Neural-network predictions for known or invented materials (not calculations)

- Cr2HfTaN4 (P2/m, monoclinic): ML-r²SCAN g(EF) 0.252 per eV per atom
- CsLiP2O6 (Fdd2, orthorhombic): ML-r2SCAN shifted to the HSE06 gap photovoltaic efficiency limit of a 0.5 μm film from direct optical transitions 0.0 %
- HfIn3Cu20P11 (Pn-3m): ML-r²SCAN (remark: probably metallic, and in good metals electrons carry most of the heat) minimum lattice thermal conductivity κ_min 0.88 W/mK
- ScZr2Ge (I4/mmm): ML-GGA-PBEsol E 121 GPa
- MgCo8Ir5Ru5Pt (P4mm, tetragonal): ML-r²SCAN unscreened Drude plasma energy 4.24 eV
- Ga2O3 (gallium sesquioxide) (P2_1/c, monoclinic), substitutional Y impurity at the Ga site, in the growth that favours it most: ML-r2SCAN with HSE06 band edges (remark: further charges may be stable) defect formation energy of the 0 charge state for EF at the valence band edge 1.27 eV
- Cu4AgAu7 (P-1, triclinic): ML-r²SCAN reflectivity (550 nm) 60.5 %
- K2WCl2F4 (C2/m, monoclinic): ML-GW (G0W0 from r2SCAN) estimated minimum vertical gap between the valence and conduction bands 4.02 eV